Machine-learning estimates (not first-principles results):

When RuGa$_2$O$_7$ (Pa$\bar{3}$) is calculated with ML-r²SCAN+rVV10, the hole eff. mass is 6.5 m₀.
We ran ML-r²SCAN on amorphous Se79Al21 oxide (remark: a learned potential made the glass) and found that its formation energy per atom is -1.78 eV atom⁻¹.